Estimates, from a fitted model

Table. ML-estimated bandgap [eV].
KPdCu0.95Ag0.05S3, 1.25
K3Si3AgS8, 3.20
Ba3Bi(PO4)3, 4.01
AgGa0.25In0.75Se2, 1.39
Sm0.8V2.2S4, 0.38
CuSbPbS0.7Se2.3, 0.93
Sr0.9Hg0.1Te, 2.68
RbDyTe2, 2.29
CrC6N6, 4.28
Sn2H2SeO5F2, 3.88
Sr0.94Ba0.06La2Ti3O10, 3.37
NaBaN, 0.98
BPSe4, 2.18
Cs0.9Rb0.1Cl, 7.96
Rb2ZrI6, 2.17
AlLiSe4Si, 3.42
GdH2NbO5, 4.38
GeBrO, 3.81
Ga2Ag2GeS6, 2.73
Be3Ag2Ge2S8, 2.93
MnZn(FeO2)2, 2.18
Cs1.6Li0.4NaYF6 (Fm-3m), 9.93
Al0.03In0.97As, 0.47
TaTeO6C2Br5, 2.81